Approximate values from a learned model for possibly hypothetical materials.

Crystal & Functional & Remark & Electron barrier height [eV] \\
\hline
Im-3m Ta(100) on I4/mcm AgAuF4(100) & ML-r2SCAN+rVV10 with HSE06 band edges & this method failed a lab check & 0.97 \\
tetragonal MnPd(001) contact on cubic perovskite RbCaF$_{3}$(110) & ML-r2SCAN+rVV10 with HSE06 band edges & this method failed a lab check & 2.40 \\
Im-3m Mo(110) on Immm K2PtS2(011) & ML-r2SCAN+rVV10 with HSE06 band edges & this method failed a lab check & 0.47 \\
cubic TmAu(111) contact on trigonal Se(10-10) & ML-r2SCAN+rVV10 with HSE06 band edges & this method failed a lab check; 4f levels left out & 1.02 \\
hexagonal Sm(0001) contact on cubic InSb(111)B, coincidence cell 3 & ML-r2SCAN+rVV10 with HSE06 band edges & this method failed a lab check; 4f levels left out & -0.10 \\
I4/mcm Ta2Si(101) on P-3m1 CaZn2As2(10-11) & ML-r2SCAN+rVV10 with HSE06 band edges & this method failed a lab check & 0.70 \\
monoclinic CuAl(001) contact on trigonal La$_{2}$O$_{3}$(0001) & ML-r2SCAN+rVV10 with HSE06 band edges & this method failed a lab check & 1.59 \\
Pm-3m MgAg(110) on C2/c Nb2S5(001) & ML-r2SCAN+rVV10 with HSE06 band edges & this method failed a lab check & 0.18 \\